Calculated results with some random noise added

compound, symmetry, case, functional, remark, result
2H-WSe2, "P6_3/mmc, #194", Mo–N defect pair (MoW–NSe), approximate HSE06, -, binding energy (positive if they attract) (Fermi level at the valence band's top) -0.37 eV
ZnGaInO4, "P2/m, #10", "N–Zn defect pair (NO–ZnGa), ordered alloy structure", approximate HSE06, the host may rearrange around N_O–Zn_Ga(+2), binding energy (positive if they attract) (Fermi level at mid-gap) -0.43 eV
Si, -, C–Fe defect pair (C_Si–Fe_i), approximate HSE06, -, binding energy (positive if they attract) (C_Si(0) + Fe_i(0) → C_Si–Fe_i(0)) -0.13 eV
InP, -, Mg–N defect pair (MgIn–NP), approximate HSE06, -, binding energy (positive if they attract) (Fermi level at the conduction band's bottom) 0.33 eV
wurtzite GaN, P63mc, B on Ga's site next to interstitial N, approximate HSE06, -, binding energy (positive if they attract) (B_Ga(0) + N_i(0) → B_Ga–N_i(0)) 1.22 eV
4H-SiC, -, Ge–S defect pair (GeSi–SC), approximate HSE06, -, binding energy (positive if they attract) (Ge_Si(0) + S_C(0) → Ge_Si–S_C(0)) -0.1 eV
bixbyite In2O3, Ia-3, Hf on In's site next to Hf on In's site, approximate HSE06, -, binding energy (positive if they attract) (Hf_In(+1) + Hf_In(+1) → Hf_In–Hf_In(+2)) 0.01 eV
low quartz (SiO2), -, C–vacancy defect pair (CO–VO), approximate HSE06, C_O–v_O(-2) has rearranged away from the named sites, binding energy (positive if they attract) (C_O(-2) + v_O(0) → C_O–v_O(-2)) 1.17 eV
wurtzite AlN, P63mc, Mg on Al's site next to Mg on Al's site, approximate HSE06, -, binding energy (positive if they attract) (Mg_Al(0) + Mg_Al(0) + h⁺ → Mg_Al–Mg_Al(+1)) 0.57 eV
molybdenite (MoS2), "P6_3/mmc, #194", N–Ti defect pair (NS–TiMo), approximate HSE06, -, binding energy (positive if they attract) (between neutral defects) 0.06 eV
monoclinic ZrO2, "P2_1/c, #14", C–N defect pair (CO–NO), approximate HSE06, the host may rearrange around C_O(+4); a level of C_O–N_O may be missing, binding energy (positive if they attract) (C_O(+4) + N_O(-1) → C_O–N_O(+3)) 2.76 eV